These calculated values have been blurred a little, so none is exact.

Approximate r2SCAN puts the segregation energy at the deepest site for the As impurity in Mo at T = 700 K at -1.5 eV.
The metastable transition level above valence band (+3/+2) for a magnesium atom occupying an indium lattice site complexed with a nitrogen atom occupying an oxygen lattice site in cubic indium(III) oxide, according to approximate HSE06, is about 0.99 eV.
System: a beryllium atom occupying a gallium lattice site complexed with a chlorine atom occupying an oxygen lattice site in β-gallium(III) oxide; functional: approximate HSE06; binding energy (positive if they attract) (between neutral defects): 4.68 eV.
With approximate HSE06 with spin–orbit coupling, the electron barrier from the first layer into the second for the Si1−xSnx (x = 0.09375)/Si1−xGex (x = 0.28125) heterojunction on Si(001) is 0.1 eV.
The electron barrier from the lower sheet into the upper for MoO3/MgAl2S4 bilayer (remark: unreliable, as it has next to no gap), according to approximate r2SCAN+rVV10 with HSE06 band edges, is -2.2 eV.
For a system consisting of PdS2/HfS2 bilayer (remark: this method failed a lab check: barrier for holes), the approximate r2SCAN+rVV10 with HSE06 band edges hole barrier from the lower sheet into the upper is -0.94 eV.
